According to ML-DFT (r2SCAN), NaNbO3 [P2_1/c] has an electronic permittivity of 4.13.

At the ML-DFT (r2SCAN) level, La2Ag3BiS6 [C2/m] shows an electronic permittivity of 8.8.

According to ML-hybrid DFT (HSE06), MnTi2O6 [P4_2/mnm] has an electronic permittivity of 6.73.

At the ML-r²SCAN and r²SCAN+rVV10 level, ordered Ba0.5Sr3Ca0.5Sb2O [I4mm] shows an electronic permittivity of 7.21.

According to ML-hybrid DFT (HSE06), K2RbInSb2 [Ibam] has an electronic permittivity of 6.74.

At the ML-HSE06, on the structure from r²SCAN level, SmGa3(ScO3)4 [R32] shows an electronic permittivity of 4.02.

According to ML-hybrid DFT (HSE06), Ag(NF3)Br [P2_1/m] has an electronic permittivity of 2.72.

According to ML-r²SCAN and HSE06, Ce2Mg4Ga4O13 [Fdd2] has an electronic permittivity of 3.50.

According to ML-r²SCAN and r²SCAN+rVV10, Ga2TeS2 [I4_1md] has an electronic permittivity of 5.93.

At the ML-DFT (r2SCAN) level, MgInO3 [Pbcn] shows an electronic permittivity by r2SCAN of 4.04.

At the ML-DFT (r2SCAN) level, Ca23PdHf4O32 [Cmmm] shows an electronic permittivity by r2SCAN of 3.54.

According to ML-r²SCAN and r²SCAN+rVV10, Ca3Se2Te [Immm] has an electronic permittivity of 5.39.